Surrogate-model predictions

Ti5Al2C3(0001) (R-3m)/ErMg(100) (Pm-3m) by ML-predicted r2SCAN+rVV10 -> work per unit area to separate the interface into two free surfaces 3 J/m²
C(0001) (P6_3/mmc)/Ta5Ge3(101) (I4/mcm) by ML-predicted r2SCAN+rVV10 -> work per unit area to separate the interface into two free surfaces 1.1 J/m²